Learned estimates of DFT results for real and hypothetical materials (not first-principles results):

[ML-r²SCAN+rVV10] Fe3CsO5 (space group P-6m2): shear modulus = 40.6 GPa
[ML-DFT (r2SCAN)] Bi2Ca8Y (space group Cm): formation energy = -0.38 eV per atom
[ML-r²SCAN with HSE06 band edges] Mg2Na4SiGe (space group P-43m), V_Mg (remark: further charges may be stable): transition level above valence band (0/-1) = 0.04 eV
[ML-DFT (r2SCAN)] amorphous Ta76Si19Zr5 oxynitride with 46% N (remark: a learned potential made the glass): static dielectric constant = 20.8
[ML-DFT (r2SCAN)] TiSr6O8 (space group Fm-3m): formation energy = -3.08 eV per atom
[ML-r²SCAN+rVV10] Al2BeLi2Cs2As4 (space group Ibam), (101)-oriented surface: ionization potential = 3.54 eV
[an ML model of a learned potential] Ti–Si–Sc–O glass (15.3 at.% Ti, 14.3 at.% Si, 4.4 at.% Sc and 65.9 at.% O): density = 3.16 g/cm³
[ML-DFT (r2SCAN)] Ta–Al–Hf–O glass (12.9 at.% Ta, 10.9 at.% Al, 9.2 at.% Hf and 67 at.% O) (remark: a learned potential made the glass): static dielectric constant = 14.9
[ML-DFT (r2SCAN)] Hg solute in Ni at 550 K: free energy of segregation to grain boundaries = -0.81 eV
[ML-r²SCAN+rVV10] Al–La–Ti–O glass (23.8 at.% Al, 13.9 at.% La, 2 at.% Ti and 60.4 at.% O) (remark: a learned potential made the glass): Young's modulus = 102 GPa
[ML-r²SCAN+rVV10] SnTeSe glass (atomic ratio Sn:Te:Se = 22:41:37) (remark: a learned potential made the glass): density = 5.33 g/cm³
[ML-r²SCAN with HSE06's shift] Zn–Si–W–Sn–O glass (15.6 at.% Zn, 9.1 at.% Si, 6.9 at.% W, 4.7 at.% Sn and 63.8 at.% O) (remark: a learned potential made the glass; this method failed a lab check): estimated Tauc gap = 4.12 eV
[ML-r²SCAN, quasi-harmonic to first order] Hf2ZrIrSn3 (space group P6mm): mean linear thermal expansion at 300 K by r2SCAN = 9.1 10⁻⁶/K
[ML-r²SCAN+rVV10] RbLaS2(0001) (R-3m) on an Al2O3(0001) (R-3c) substrate (remark: this method failed a lab check): work of separation = 0.54 J/m²
[ML-r²SCAN+rVV10] CuPd(110) on TaN(001) (rock salt structure) (remark: this method failed a lab check): work of separation = 3.08 J/m²
[ML-r²SCAN with HSE06's shift] Te–Bi–Pb–Ti–O glass (17.7 at.% Te, 8.1 at.% Bi, 6.6 at.% Pb, 4.4 at.% Ti and 63.1 at.% O) (remark: a learned potential made the glass; this method failed a lab check): estimated Tauc gap = 3.52 eV
[ML-DFT (r2SCAN)] Zn8Sn15SiO40 (space group Cm): hole mass = 4.0 m_e
[ML-r²SCAN+U] PuCs3F7 (space group Cm) (remark: without LO-TO splitting): highest zone-center phonon frequency = 480 cm⁻¹
[ML-DFT (r2SCAN)] Co2Si3 (space group P-43m): plasma frequency = 4.66 eV
[ML-r²SCANh] TiIn2CaO6 (space group R3): formation energy = -2.58 eV per atom
[ML-r²SCAN+rVV10] Zr2Si(211) (I4/mcm) on an Ag2O(110) (Pn-3m) substrate (remark: this method failed a lab check): work of separation = 5.08 J/m²
[an ML model of the study of adsorption in HSE06+D4 (starting from r²SCAN's structures)] IrCu4Ga12Sc7 (space group Pnma), (101)-oriented surface: adsorption energy of CH3 by HSE06+D4 = -0.12 eV
[ML-r²SCAN and r²SCAN+rVV10] Ga2SeS (space group Pnma): electronic permittivity = 6.96
[ML-r²SCAN with HSE06 band edges] ZrOs contact on Cd2SeTe(001) (remark: this method failed a lab check): electron barrier = -0.04 eV
[ML-r²SCAN+U] SrYFe2O6 (space group Pmn21), neutral O vacancy, O-rich: formation energy = 1.78 eV
[ML-r²SCAN+rVV10 with HSE06 band edges] Au(100) (Fm-3m) on top of CaMg2As2(0001) (P-3m1) (remark: this method failed a lab check): electron barrier = 1.17 eV
[ML-r²SCAN+rVV10] PbAgNa2Cl6 (space group R3): shear modulus = 8.7 GPa
[ML-r²SCAN+rVV10] Au(111)–TiSi2(001) (C54 structure) interface (remark: this method failed a lab check): work of separation = 2.60 J/m²
[ML-DFT (r2SCAN)] GaPd48P15 (space group Cm): shear modulus = 33.8 GPa
[ML-DFT (PBEsol)] PdZrSb (space group Pnma), (210)-oriented surface: work function = 4.24 eV
[ML-hybrid DFT (HSE06)] Si–Sr–O–N glass (34.2 at.% Si, 2.2 at.% Sr, 49.6 at.% O and 14 at.% N) (remark: a learned potential made the glass): estimated gap with tail states = 4.62 eV
[ML-r²SCAN+rVV10 with HSE06 band edges] Cu(110) (Fm-3m) on top of YCuO2(11-20) (P6_3/mmc), fit 2 (remark: this method failed a lab check): electron barrier = 1.91 eV